{"compound": "SrIn2S4", "space_group": "Fddd", "system": "at 300 K", "method": "ML-r2SCAN meta-GGA", "frequency below which heat is carried (50%) [cm-1]": 32}
{"compound": "tetragonal V4SrK2O12", "space_group": "P4/nbm, no. 125", "method": "ML-r2SCAN meta-GGA", "hole Frohlich coupling": 9}